Rough figures, taken from calculations and perturbed at random

diamond (C), Si at a substitutional site next to B at a substitutional site by approximate DFT-HSE06 => E_bind (positive = bound) for neutral defects 0.28 eV
HfZrO4 in Pc, F on O's site next to a vacancy of O, an ordered alloy by approximate DFT-HSE06 => trap level Et − Ev (0/3-) 4.45 eV
monoclinic HfO2 in P21/c, Ba on Hf's site next to Sc on Hf's site by approximate DFT-HSE06 (remark: the host may rearrange around Ba_Hf–Sc_Hf(0); the host may rearrange around Ba_Hf(0)) => E_bind (positive = bound) for neutral defects 0.89 eV
diamond cubic Si, F at an interstitial site next to N at a substitutional site by approximate DFT-HSE06 => E_bind (positive = bound) for (N_{Si}–F_{i})⁰ formed from N_{Si}¹⁻ + F_{i}¹⁺ 2.82 eV